formula & symmetry & case & method & remark & result \\
\hline
(1 0 0)-oriented TiSmO3Cl surface & C2/m & from the bulk band edges & ML-r2SCAN meta-GGA & 4f levels left out & ionization energy 7.93 eV \\
MgW6O8 (magnesium tungsten oxide) & R-3 & (01-12) slab & ML-r2SCAN meta-GGA & - & surface energy γ 1.42 J/m2 \\
Al (aluminum) & P6_3/mmc & dilute La impurity & ML-r2SCAN meta-GGA & - & enthalpy of dissolution of the solute from its elemental form 0.24 eV \\
Y-Rh-Cu compound Y4RhCu3 & Pmm2 & - & ML-r2SCAN meta-GGA & - & plasma frequency ω_p 3.51 eV \\
Sc6Si3Ni8Ag4As & Pm & - & ML-r2SCAN meta-GGA & - & plasma frequency ω_p 2.65 eV \\
Li2B4O7 (lithium tetraborate) & I4_1cd & (1 1 2) slab & ML-r2SCAN meta-GGA & - & ionization energy 6.30 eV \\
Fe-Co-Pt compound FeCo4Pt4 & Cm & - & ML-HSE06 hybrid DFT & - & estimated bandgap energy 0.00 eV \\
BeSi2CN2 & I-4m2 & Pd on Be's site & an ML model of the study of a defect (r2SCAN, against HSE06's band edges) & further charges may be stable & defect formation energy at mid-gap under the most favorable growth conditions 5.26 eV \\
SeCoP2O7 & P-1 & 300 K & ML-r2SCAN+U & - & lattice thermal conductivity κ_l in the absence of isotopic disorder 2.87 W m⁻¹ K⁻¹ \\
a-YSiON (20.8 at.% Y, 20 at.% Si, 35.6 at.% O and 23.7 at.% N) & - & - & ML-r2SCAN meta-GGA & a learned potential made the glass & energy of formation per atom -2.59 eV per atom \\
Ni3Se2(01-12) contact on Ge2Sb2Te5(0001) & - & - & ML-r2SCAN+rVV10 with HSE06 band edges & this method failed a lab check & E_c − E_F at the interface 0.19 eV \\
Cr2SnSe5 (chromium tin selenide) & P-1 & - & ML-r2SCAN+rVV10 & - & ΔE_f -0.65 eV per atom \\